A fitted model's guesses (not calculations)

In0.375Ga0.625P0.5Sb0.5/GaAs1−xSbx (x = 0.75) heterostructure, (001) orientation, at the in-plane lattice constant of GaSb | ML-HSE06 + SOC (remark: this method failed a lab check) | VBO (In0.375Ga0.625P0.5Sb0.5 − GaAs0.25Sb0.75): -0.20 eV